Estimates, from a fitted model

Table. ML-estimated rigidity [GPa].
RbS$_2$F$_{13}$ | 3.94
Co0.15Ni0.85 | 85
TaPd (#221) | 80
SmFe3Ga9 (Immm) | 60
Pd$_{0.05}$Sn$_{0.95}$F$_2$ | 7.4
CuGa$_{12}$ | 33.9
Co0.96Rh0.04B | 144
Ti$_3$BHC | 133
Li$_2$Sc$_2$TeS$_6$ | 25.1
NdDyO$_3$ | 71
Hf$_2$Sm$_2$O$_7$ | 94
SeCr2 | 35.6
V$_2$N$_{0.8}$Te$_{0.2}$ | 99
Zr$_{0.99}$Tb$_{0.01}$C$_{0.94}$ | 167
BiGe$_3$I$_{15}$ | 6.1
Mo$_3$Rh$_3$S$_7$Cl$_{13}$ | 10.3